# ML estimates for known or invented materials (not calculations)

* molybdite-structured MoO₃(100)/Cu(111) interface: ML-r2SCAN+rVV10 with HSE06 band edges electron barrier 0.36 eV